Output of a DFT surrogate for real and hypothetical materials (not calculations):

| Compound | Space group | Functional | Highest figure of merit for piezoelectric energy harvesting [GPa] |
|---|---|---|---|
| YH2AsO3 | Pna21 | ML-r2SCAN | 0.67 |
| NiAs2TiO6 | R3 | ML-r2SCAN+U and HSE06 | 9.97 |
| P2O(SeO4)2 | P41212 | ML-r2SCAN | 0.75 |
| AgAlSSe | I212121 | ML-r2SCAN+rVV10 and r2SCAN | 2.42 |
| HfTeAsP | Cc | ML-r2SCAN | 0.61 |
| ScAl7N8 | Cm | ML-r2SCAN | 17.31 |
| LaCoWO6 | P312 | ML-r2SCAN+U | 3.34 |
| Pb2Bi2O7 | Ima2 | ML-r2SCAN+rVV10 and r2SCAN | 2.64 |
| Ge2SeS3 | Pm | ML-r2SCAN+rVV10 and r2SCAN | 0.22 |
| In2GeS | I-42d | ML-r2SCAN | 0.28 |
| Ca2BiInTe5 | Cmc21 | ML-r2SCAN+rVV10 and r2SCAN | 1.20 |
| MgCdTe2 | Pmn21 | ML-r2SCAN+rVV10 and r2SCAN | 0.41 |
| ScNb3(PO4)6 | R3 | ML-r2SCAN | 0.18 |
| Mg2GaPN4 | Cm | ML-r2SCAN | 16.34 |
| NaK2AsO4 | Pmn21 | ML-r2SCAN | 7.03 |